Values estimated by a neural network for real and hypothetical materials (not calculations).

When antimony pentoxide (Sb$_{2}$O$_{5}$) (C2/m, monoclinic) is calculated with ML-r²SCAN, the e⁻ polaron eff. mass is 0.35 m_0.
When lanthanum gadolinium vanadium oxide (LaGdV$_{2}$O$_{8}$) (I$\bar{4}$m2, tetragonal) is calculated with ML-r²SCAN, the e⁻ polaron eff. mass is 2.1 m_0.
When sodium copper niobium oxide (Na$_{3}$CuNb$_{4}$O$_{12}$) (R$\bar{3}$, rhombohedral) is calculated with ML-r²SCAN, the e⁻ polaron eff. mass is 7 m_0.
We ran ML-r²SCAN on lanthanum nickel tin sulfide (La$_{3}$NiSnS$_{7}$) (P6$_{3}$, hexagonal) and found that its e⁻ polaron eff. mass is 2.7 m_0.
We ran ML-r²SCAN on triclinic CaGe$_{2}$O$_{5}$ and found that its e⁻ polaron eff. mass is 0.5 m_0.
When ZnCN2 (R-3m) is calculated with ML-r²SCAN, the e⁻ polaron eff. mass is 1.1 m_0.
When As2O8ScSm (I-4m2) is calculated with ML-r²SCAN, the e⁻ polaron eff. mass is 0.9 m_0.
When KNOSi (P2$_{1}$, monoclinic) is calculated with ML-r²SCAN, the e⁻ polaron eff. mass is 0.8 m_0.
When copper tantalum oxide (CuTaO$_{3}$) (C2/m, monoclinic) is calculated with ML-r²SCAN, the e⁻ polaron eff. mass is 6 m_0.
When H$_{6}$KNa$_{2}$O$_{12}$P$_{3}$ (Pna2$_{1}$, orthorhombic) is calculated with ML-r²SCAN, the e⁻ polaron eff. mass is 1.2 m_0.
We ran ML-r²SCAN on K2Rb4InGaF12 (Cm) and found that its e⁻ polaron eff. mass is 2.4 m_0.
We ran ML-r²SCAN on In5O6(BO3) (Cmc21) and found that its e⁻ polaron eff. mass is 0.39 m_0.
We ran ML-r2SCAN+rVV10 and r2SCAN on Fe2Sb6Se9O2 (R3m) and found that its e⁻ polaron eff. mass is 0.8 m_0.
When strontium gallium carbide (SrGa$_{2}$C$_{2}$) (P$\bar{3}$m1, trigonal) is calculated with ML-r²SCAN, the e⁻ polaron eff. mass is 0.31 m_0.
When Mg3P2 (Ia-3) is calculated with ML-r²SCAN, the e⁻ polaron eff. mass is 0.4 m_0.
We ran ML-r2SCAN+rVV10 and r2SCAN on potassium terbium sulfide (KTbS$_{2}$) (R$\bar{3}$m, rhombohedral) and found that its e⁻ polaron eff. mass is 0.8 m_0.
When Sc2Ga2Ag2Te4S3 (P1) is calculated with ML-r2SCAN+rVV10 and r2SCAN, the e⁻ polaron eff. mass is 1.3 m_0.
We ran ML-r²SCAN on indium yttrium oxide (In$_{3}$Y$_{13}$O$_{24}$) (C2, monoclinic) and found that its e⁻ polaron eff. mass is 0.7 m_0.
When GeInTe$_{3}$ (C2/m, monoclinic) is calculated with ML-r2SCAN+rVV10 and r2SCAN, the e⁻ polaron eff. mass is 0.31 m_0.
When AgCdGaTe3 (Cm) is calculated with ML-r2SCAN+rVV10 and r2SCAN, the e⁻ polaron eff. mass is 0.07 m_0.
We ran ML-r2SCAN+rVV10 and r2SCAN on Ba14Fe9Ni3S28 (Cm) and found that its e⁻ polaron eff. mass is 3.6 m_0.
We ran ML-r2SCAN+rVV10 and r2SCAN on sodium cadmium telluride (Na$_{6}$CdTe$_{4}$) (I$\bar{4}$c2, tetragonal) and found that its e⁻ polaron eff. mass is 0.28 m_0.
We ran ML-r²SCAN on MgB4 (Pnma) and found that its e⁻ polaron eff. mass is 0.7 m_0.
When F$_{2}$K$_{5}$O$_{4}$V (Amm2, orthorhombic) is calculated with ML-r²SCAN, the e⁻ polaron eff. mass is 13 m_0.